Values estimated by a neural network for possibly hypothetical materials

Within ML-r2SCAN, the La_Zr defect in zirconium oxide (P21/c) (remark: further charges may be stable) is found to have a transition level above valence band (0/-1) of 0.69 eV.
Within ML-HSE06, the C_P defect in Ca5 Ge1 P2 (C2) (remark: further charges may be stable) is found to have a transition level above valence band (0/-1) of 0.53 eV.
The Sb_Te defect in Rh2 Te2 Ti1 (P3221) was studied in ML-HSE06 (remark: further charges may be stable), where its transition level above valence band (0/-1) equals 0.00 eV.
Mg vacancy in Mg2Ge3S8 (P63mc) was studied in ML-HSE06 (remark: further charges may be stable), where its transition level above valence band (0/-1) equals 0.84 eV.
Within ML-r2SCAN with HSE06 band edges, the Li_Mg defect in Mg4 S1 Se3 (R3m) (remark: further charges may be stable) is found to have a transition level above valence band (0/-1) of 1.18 eV.
The Mg_W defect in Mg1 O6 W1 Zn2 (P21/c) was studied in ML-r2SCAN with HSE06 band edges (remark: further charges may be stable), where its transition level above valence band (0/-1) equals 1.29 eV.
The V_Mo defect in Mo2 O7 Tl2 (P-1) was studied in ML-r2SCAN with HSE06 band edges (remark: further charges may be stable), where its transition level above valence band (0/-1) equals 1.22 eV.
Within ML-HSE06, N on Se's site in CuBeGaSe3 (Cm) (remark: further charges may be stable) is found to have a transition level above valence band (0/-1) of 0.04 eV.
The V_Si defect in carborundum (R-3) was studied in ML-DD-RSH-CAM (remark: further charges may be stable), where its transition level above valence band (0/-1) equals 1.83 eV.
Within ML-HSE06, the P_i defect in Ba3 F3 P1 (P21/m) (remark: further charges may be stable) is found to have a transition level above valence band (0/-1) of 1.18 eV.
Within ML-r2SCAN with HSE06 band edges, Na on Mg's site in MgP2O6 (Cc) (remark: further charges may be stable) is found to have a transition level above valence band (0/-1) of 2.10 eV.
Mg on Bi's site in YBiO3 (P63cm) was studied in ML-r2SCAN with HSE06 band edges (remark: further charges may be stable), where its transition level above valence band (0/-1) equals 0.82 eV.
The Li_Mg defect in magnesium difluoride (P42/mnm) was studied in ML-HSE06 (remark: further charges may be stable), where its transition level above valence band (0/-1) equals 1.35 eV.
The B_Si defect in Al4 O8 Si1 (C2/m) was studied in ML-r2SCAN with HSE06 band edges (remark: further charges may be stable), where its transition level above valence band (0/-1) equals 2.00 eV.
Within ML-r2SCAN, the N_O defect in Bi2 Cd1 O4 (P2/c) (remark: further charges may be stable) is found to have a transition level above valence band (0/-1) of 1.17 eV.
Within ML-r2SCAN+rVV10 with HSE06 band edges, the N_Se defect in Cd4 S3 Se1 (R3m) (remark: further charges may be stable) is found to have a transition level above valence band (0/-1) of 0.39 eV.